# Values estimated by a neural network for known or invented materials (not first-principles results)

Calculations on SrRuSnAs2 [I-4m2, No. 119] with ML-r2SCAN yield a ρ_0λ along the best axis of 19 ×10⁻¹⁶ Ω m².
Calculations on Ti4NbZr3 [P4/mmm, No. 123] with ML-r2SCAN yield a ρ_0λ along the best axis of 10 ×10⁻¹⁶ Ω m².
Calculations on La2Co3Ge [R-3m, No. 166] with ML-r2SCAN yield a ρ_0λ along the best axis of 15 ×10⁻¹⁶ Ω m².
Calculations on YbLuCu4P4 [P3m1] with ML-r2SCAN yield a ρ_0λ along the best axis of 18 ×10⁻¹⁶ Ω m².
Calculations on AuSn5Se4 [I4/mmm, No. 139] with ML-r2SCAN+rVV10 yield a ρ_0λ along the best axis of 20 ×10⁻¹⁶ Ω m².
Calculations on BaMgCuSn2 [P2_1, No. 4] with ML-r2SCAN yield a ρ_0λ along the best axis of 20 ×10⁻¹⁶ Ω m².
With ML-r2SCAN, we obtain for TiNbB4 [Immm, No. 71] a ρ_0λ along the best axis of 9 ×10⁻¹⁶ Ω m².
With ML-r2SCAN+U, we obtain for NdBaO2 [P4/mmm, No. 123] a ρ_0λ along the best axis of 17 ×10⁻¹⁶ Ω m².
Calculations on Ti4Cu2Al5 [Cm, No. 8] with ML-r2SCAN yield a ρ_0λ along the best axis of 17 ×10⁻¹⁶ Ω m².
Calculations on Mg4CoIrZn2 [P-6m2, No. 187] with ML-r2SCAN yield a ρ_0λ along the best axis of 17 ×10⁻¹⁶ Ω m².
With ML-r2SCAN, we obtain for Pu10Ga2Os6Pd3Pt4 [P-6m2, No. 187] a ρ_0λ along the best axis of 26 ×10⁻¹⁶ Ω m².
Calculations on YIrAu [P-6m2] with ML-r2SCAN yield a ρ_0λ along the best axis of 14 ×10⁻¹⁶ Ω m².
Calculations on Ti4InZnRu2 [P-6m2] with ML-r2SCAN yield a ρ_0λ along the best axis of 18 ×10⁻¹⁶ Ω m².
With ML-r2SCAN, we obtain for LaPd6Ge4 [P-6m2] a ρ_0λ along the best axis of 15 ×10⁻¹⁶ Ω m².
Calculations on V3FeB4 [P6_3/mmc, No. 194] with ML-r2SCAN yield a ρ_0λ along the best axis of 18 ×10⁻¹⁶ Ω m².
Calculations on TiPt4Ta3 [Pmmm, No. 47] with ML-r2SCAN yield a ρ_0λ along the best axis of 8 ×10⁻¹⁶ Ω m².